Predictions of a model fitted to DFT for known or invented materials:

## Hf1 O6 P2 (Pa$\bar{3}$, No. 205), (100) surface
ML-DFT (r2SCAN) results
ionization potential: 7.6 eV

## Au3 Ba1 Ga1 S4 (Pc, No. 7), (10$\bar{2}$) surface
ML-DFT (r2SCAN) results
ionization potential: 5.3 eV

## La1 O2 Te1 Y1 (I4mm, No. 107), (110) surface
ML-DFT (r2SCAN) results
ionization potential: 3.9 eV

## O20 Ti3 W7 (Cmmm, No. 65), (151) surface
ML-r2SCAN+rVV10 results
ionization potential: 5.1 eV

## Al1 Cr1 Li2 O4 (P2/m, No. 10), (111) surface
ML-r2SCAN+U results
ionization potential: 4.7 eV

## Ge1 Nb1 O6 Sb1 (P3, No. 143), (10$\bar{1}$1) surface
ML-DFT (r2SCAN) results
ionization potential: 6.7 eV

## Dy1 O6 Rh3 (C2/m, No. 12), (11$\bar{1}$) surface
ML-DFT (r2SCAN) results
remark: 4f levels left out
ionization potential: 4.7 eV

## Ba1 In2 Se4 (I422, No. 97), (100) surface
ML-r2SCAN+rVV10 results
ionization potential: 6.1 eV

## Cd1 Cs1 Ga1 O4 (Cmcm, No. 63), (010) surface
ML-DFT (r2SCAN) results
ionization potential: 3.7 eV

## C$_{7}$H$_{17}$NO$_{7}$S (P$\bar{1}$, No. 2), (111) surface
ML-DFT (r2SCAN) results
ionization potential: 6.3 eV

## Fr2RbNaZr2Te6 (P21), (010) surface
ML-DFT (r2SCAN) results
ionization potential: 3.7 eV

## H$_{28}$C$_{35}$N$_{6}$O$_{4}$ (Cc, No. 9), (110) surface
ML-DFT (r2SCAN) results
ionization potential: 5.4 eV

## S13 Te8 (R$\bar{3}$, No. 148), (11$\bar{2}$3) surface
ML-r2SCAN+rVV10 results
ionization potential: 5.4 eV

## Rb2NaLuBr6 (P21/c), (001) surface
ML-DFT (r2SCAN) results
ionization potential: 6.6 eV

## HgAlPS (R3m), (0001) surface
ML-r2SCAN+rVV10 results
ionization potential: 5.5 eV

## Cd1 Ge1 Rb6 Sb4 (P2$_{1}$/m, No. 11), (101) surface
ML-DFT (r2SCAN) results
ionization potential: 2.6 eV

## Cu1 Hg1 Ni2 O4 (P4/mmm, No. 123), (101) surface
ML-DFT (r2SCAN) results
ionization potential: 4.8 eV

## ordered CaSe$_{0.2}$S$_{0.8}$ (C2/m, No. 12), (001) surface
ML-DFT (r2SCAN) results
ionization potential: 5.1 eV

## As1 O8 P1 Y2 (I$\bar{4}$m2, No. 119), (118) surface
ML-r2SCAN+rVV10 results
ionization potential: 7.3 eV

## Li1 O2 Zn1 (C2/m, No. 12), (10$\bar{1}$) surface
ML-r2SCAN+U+rVV10 results
ionization potential: 5.3 eV

## Lu1 Se3 Zn1 (R$\bar{3}$, No. 148), (0001) surface
ML-r2SCAN+rVV10 results
ionization potential: 6.2 eV

## B1 Li1 O6 Si2 (I$\bar{4}$2d, No. 122), (110) surface
ML-DFT (r2SCAN) results
ionization potential: 7.5 eV

## Cs7 Fe2 Lu3 Mn3 S14 (Cmcm, No. 63), (111) surface
ML-r2SCAN+rVV10 results
ionization potential: 3.4 eV

## Hf2 O8 Sn1 Th1 (I$\bar{4}$2m, No. 121), (001) surface
ML-r2SCAN+rVV10 results
ionization potential: 7.2 eV

## Ba1 Ca2 Mg2 Se8 Sr3 (C2, No. 5), (010) surface
ML-r2SCAN+rVV10 results
ionization potential: 4.7 eV

## O3 Se1 Si2 (Ima2, No. 46), (011) surface
ML-DFT (r2SCAN) results
ionization potential: 6.4 eV

## B3 O11 Rb1 Sn2 Ti2 (P1, No. 1), (100) surface
ML-DFT (r2SCAN) results
ionization potential: 5.5 eV

## Ba2P7Cl (P21/m), (001) surface
ML-r2SCAN+rVV10 results
ionization potential: 4.6 eV

## Cl1 P1 S2 Zn4 (Pmn2$_{1}$, No. 31), (110) surface
ML-DFT (r2SCAN) results
ionization potential: 6.1 eV

## Ca1 Li2 S5 Si1 Sn1 (I$\bar{4}$2m, No. 121), (102) surface
ML-DFT (r2SCAN) results
ionization potential: 5.0 eV

## O12 S1 Y6 (R$\bar{3}$, No. 148), (0001) surface
ML-DFT (r2SCAN) results
ionization potential: 6.1 eV

## Ir1 P3 Si5 (P1, No. 1), (10$\bar{1}$) surface
ML-DFT (r2SCAN) results
ionization potential: 5.2 eV